Neither calculated nor measured, every value below is a machine-learned model's estimate of what the named method would find. Some random noise has been added.

Evaluating the pairing energy for neutral defects (positive = bound) for the B-Pd pair (B_Ti–Pd_i) in anatase TiO2 with surrogate HSE06 gives 3.6 eV.
Next is the (V_Ti + Zn_i) complex in anatase titania (I41/amd), where surrogate HSE06 puts the E_bind (neutral defects, isolated defects minus complex) at about 6.11 eV.
[surrogate HSE06] The binding energy E_b (positive means attraction) for neutral defects for the V_S-Bi_Zn associate in cubic zinc sulphide is 3.0 eV.
Evaluating the complex binding energy for neutral pair from neutral constituents (energy released on pairing) for In on Zr's site next to Pd on Zr's site in HfZrO4 (Pc, an ordered alloy) with surrogate HSE06 gives 1.1 eV.
For B on Ti's site next to interstitial Ta in anatase TiO2 (I41/amd), the E_bind (neutral defects, positive = bound) expected from surrogate HSE06 is 5.2 eV.
Density functional theory with surrogate HSE06 puts the E$_{bind}$ (neutral defects, > 0 is attractive) for Te on O's site next to interstitial Ti in rutile TiO2 (P42/mnm) at -1.2 eV.
Entry for a complex of bismuth occupying one S site and the Na_W substitutional defect at nearest-neighbour separation in WS₂ monolayer: surrogate HSE06 pair binding energy (neutral charge states, negative if unbound) = 0.62 eV.
For Hf on Ga's site next to interstitial Li in InGaZnO4 (P2/m, an ordered alloy), the E_bind (positive if bound) for neutral pair from neutral constituents at the surrogate HSE06 level of theory is 0.05 eV.
The surrogate HSE06 result for the Eb (neutral defects, energy released on pairing) of a vacancy–Hf defect pair (V(Zn)–Hf(i)) in zinc blende ZnS (F-43m) is 6.47 eV.
We report the surrogate HSE06 binding energy E$_b$ for neutral defects (positive if bound) for Ru in an interstitial position paired with a N-on-O substitution (Ru$_{i}$–N$_{O}$) in cuprite red copper oxide as 2.3 eV.
Surrogate HSE06 | a Ni-for-Mo substitution next to a Ru-for-Mo substitution in molybdenite (moly disulfide) (P63/mmc) | pair binding energy (neutral pair from neutral constituents, energy released on pairing) | 0.6 eV
